Estimates only: a machine-learned model predicted what each named method would give, and no value below is a calculation or measurement. Some random noise has been added.

Surrogate DFT-r2SCAN puts the dopant segregation energy (best interface site relative to the semiconductor interior, negative if the interface is preferred) for the Ni_i defect at an interface site in the a-Ta0.6Si0.4O2.3/Si (001) stack (remark: an idealized interface; a learned potential made the glass) at about 0.0 eV.
We report the surrogate DFT-r2SCAN separation energy per unit area (after relaxation, impurity kept on the side that minimizes the energy) for a film of Au (111) on Ta-terminated Ta2N (0001) (ε-Fe2N type) with Zr impurities at 1.3e15 cm⁻² at the interface (remark: not checked against measurements) as 3.1 J m-2.
The surrogate DFT-HSE06 value of the interstitial detachment energy (cost of moving the added interstitial far from the cluster, all species neutral) for one Na atom in an interstitial position bound to the vacancy-centred BiV cluster in Ge is 1.75 eV.
In the case of the Ba–Pd complex (Ba(Ga)–Pd(i)) in zinc blende gallium antimonide (F-43m), the E_b for neutral pair from neutral constituents (positive = bound) from surrogate DFT-HSE06 is 1.3 eV.
Surrogate r²SCAN+rVV10 predicts the work of separation for an overlayer of Pd (001) on YOF (0001) (rhombohedral oxyfluoride type) with a sheet density of 1.3e15 N atoms per cm² at the buried interface (remark: this method failed a lab check: a work of adhesion's change between two substrates) to be 0.40 J m-2.
Next is the Ag (111)/ZrO2 (111) (baddeleyite structure) boundary decorated with 3/4 ML of N (remark: this method failed a lab check: a work of adhesion's change between two substrates), where surrogate r²SCAN+rVV10 puts the work of separation (relaxed separated slabs minus the joined interface, per unit area, with the impurity on its preferred side) at about 0.5 J m-2.
Surrogate DFT-HSE06 predicts the stepwise interstitial binding energy for the Cu interstitial held at a dopant-vacancy complex of composition NV in diamond cubic silicon (remark: all defects neutral) to be 3.3 eV.
According to surrogate DFT-HSE06, the interstitial-to-cluster binding energy for the vacancy-centred Si4V cluster in diamond-cubic germanium (Fd-3m, no. 227) after capturing an interstitial Pt atom (remark: all defects neutral) equals 5.3 eV.
Turning to the Rh (001)/CaTiO3 (100) (orthorhombic perovskite type) junction incorporating S at 9.8 atoms per nm² (remark: not checked against measurements), the surrogate DFT-r2SCAN relaxed adhesion energy (work per area to split the interface, minimized over which surface keeps the impurity) amounts to 0.1 J m-2.
At the surrogate DFT-r2SCAN level, the work of separation after relaxation for ZrO2 (100) (polar orthorhombic hafnia structure) covered first with S at an areal density of 10.4 nm^-2 and then with Ni (111) (remark: not checked against measurements) is 0.01 J m-2.
According to surrogate DFT-r2SCAN, the relaxed separation work for the interface between TiN (001) and Ta2C (01-11) (anti-CdI2 type) containing 6.7 Cl atoms per square nanometre (remark: not checked against measurements) equals 0.3 J m-2.
